# Predictions of a model fitted to DFT for materials that may not exist (not simulated directly)

We ran ML-HSE06 with spin–orbit coupling on the InₓAl₁₋ₓP (x = 0.1875)/In₀.₁₂₅Al₀.₇₅Ga₀.₁₂₅As heterojunction, (001) orientation, at the in-plane lattice constant of GaAs (remark: this method failed a lab check) and found that its valence band lineup (In₀.₁₈₇₅Al₀.₈₁₂₅P measured from In₀.₁₂₅Al₀.₇₅Ga₀.₁₂₅As) is -0.5 eV.

When the Si₁₋ₓGeₓ (x = 0.75)/Si₁₋ₓGeₓ (x = 0.28125) heterojunction, (001) orientation, at the in-plane lattice constant of Ge is calculated with ML-HSE06 with spin–orbit coupling (remark: this method failed a lab check), the valence band lineup (Si₀.₂₅Ge₀.₇₅ measured from Si₀.₇₁₈₇₅Ge₀.₂₈₁₂₅) is 0.2 eV.